Approximate values from a learned model (not calculations).

According to ML-r2SCAN+rVV10, Sr4SbI5 (C2/m, monoclinic) has a hole mass of 0.80 m_e.
According to ML-r2SCAN with HSE06 band edges, a Ba atom occupying a Ga lattice site (BaGa) in Ga5P3Se3 (Pmm2, orthorhombic) (at the allowed chemical potentials that minimize its formation energy) (remark: further charges may be stable) has a formation energy with Fermi level in mid gap of 2.88 eV.
At the ML-r2SCAN+rVV10 level, a-Al-Mg-O-N (cation ratio Al:Mg = 83:17, N/(N+O) = 0.5) (remark: a learned potential made the glass) shows a density of 3.01 g/cm³.
At the ML-HSE level, the (001) CaBiSe2F surface (P4/nmm, tetragonal) (from the bulk band edges) shows an ionization energy of 5.57 eV.
According to ML-r2SCAN+rVV10, amorphous Zr83Nb17 oxynitride with 21% N (remark: a learned potential made the glass) has a Young's modulus of 143 GPa.
At the ML-r2SCAN+rVV10 level, C16H8Br2N2O2 (P21/c, monoclinic) shows an electron effective mass of 4.9 electron masses.
At the ML-r²SCAN level, largely disordered Ca3Mo/a-HfO2 (remark: a learned potential made the glass) shows a unrelaxed work of separation of 3.42 J/m².
At the ML-r²SCAN level, La2SiMg3 (Cm, monoclinic) shows a formation energy of -0.31 eV per atom.
At the ML-r²SCAN level, Ba5Sr5La2Mn2Ag2 (R3m, rhombohedral) shows an estimated band gap of 0.00 eV.
According to ML-r²SCAN, TiNi4Au (F-43m, cubic) has a plasma frequency of 3.32 eV.
At the ML-r²SCAN level, an amorphous SiO2–HfO2 dielectric stack incorporating a layer of Ga–Be–O with cation fractions of 50% Ga and 50% Be (remark: a learned potential made the glass; this method failed a lab check; the HfO2 is largely crystalline) shows a threshold shift of 0.128 V.
At the ML-r²SCAN level, the (041) Zn24P3PtRh3 surface (Cmcm, orthorhombic) shows a work function of 4.33 eV.
At the ML-r²SCAN level, a-GeZnSiOx (Ge:Zn:Si = 90:6:4) (remark: a learned potential made the glass) shows a static dielectric constant of 5.93.
At the ML-r²SCAN level, a-Si–P–N (51 at.% Si, 26 at.% P and 23 at.% N) (remark: a learned potential made the glass; the modulus is about 15% above a fully relaxed glass's) shows a Young's modulus of 97 GPa.
According to ML-RPBE, the (061) Pd4Ag3Hg surface (Cmcm, orthorhombic) has an adsorption energy of C by RPBE of 3.03 eV.
According to ML-DD-RSH-CAM with spin-orbit coupling, RbCeTe2 (R-3m) has an estimated band gap of 2.95 eV.
According to ML-r2SCAN+rVV10, the (001) V3MoW2O15 surface (P4/n, tetragonal) (from the bulk band edges) has an ionization energy of 7.10 eV.
At the ML-HSE level, a Sb atom occupying a Sn lattice site (SbSn) in MgCdSn2As4 (I-4, tetragonal) (remark: further charges may be stable) shows a transition level above valence band (+1/0) of 0.84 eV.
At the ML-r²SCAN level, the (11-20) nickel(II) telluride surface (P63/mmc, hexagonal) shows a surface energy of 0.47 J/m².
According to ML-r2SCAN+rVV10 with HSE06 band edges, monolayer MoSe2 on Ti2CCl2 (remark: this method failed a lab check) has an electron barrier of 0.92 eV.
According to ML-r2SCAN+rVV10 with HSE06 band edges, interstitial H in CsSeCN (Pnma) (in the growth that favours it most) (remark: further charges may be stable) has a formation energy with Fermi level in mid gap of 1.87 eV.
According to ML-r²SCAN, ZnBe8P6 (Pna21, orthorhombic) has a bulk modulus of 91 GPa.
According to ML-r²SCAN, Ca2YAg2Sn2 (R-3m, rhombohedral) has a plasma frequency of 2.65 eV.
At the ML-HSE06+SOC level, the InP/ZnS0.25Se0.0625Te0.6875 interface, coherently strained to (001)-oriented InP (remark: this method failed a lab check) shows an electron barrier from the first layer into the second of 0.67 eV.
At the ML-r2SCANh level, Rh3AlO6 (R-3, rhombohedral) shows a formation energy of -1.50 eV per atom.
According to ML-r²SCAN, a-W–B–N (69 at.% W, 5 at.% B and 26 at.% N) (remark: a learned potential made the glass; the modulus is about 15% above a fully relaxed glass's) has a Young's modulus of 240 GPa.
According to ML-r²SCAN, the (331) LaPt2 surface (Fd-3m, cubic) has a work function of 3.11 eV.
According to ML-r2SCAN+rVV10 with HSE06 band edges, cubic AgCl(110)/rhombohedral BaTiO3(11-20) has a valence offset (film less substrate) of 0.55 eV.
At the ML-r²SCAN level, ScNi2 on Si(111), with segregated Se shows an interface energy of -0.44 J/m².
At the ML-HSE level, NaCr3F10 (I-4, tetragonal) shows an electronic permittivity of 2.33.
According to an ML model of the study of adsorption in HSE06+D4 (starting from r2SCAN's structures), the (210) ZrTiAs surface (Pnma, orthorhombic) has an adsorption energy of H by HSE06+D4 of -1.48 eV.
According to ML-optB86b-vdW, Pt4Au (R-3m, rhombohedral) has a formation energy of 0.03 eV per atom.